Estimates, from a fitted model

Sn0.34Sb1.66Pt features an ML-estimated Debye θ of 251 K.

Zr5Al3 is known to have a room-temperature ML-estimated Debye temperature of 340 K.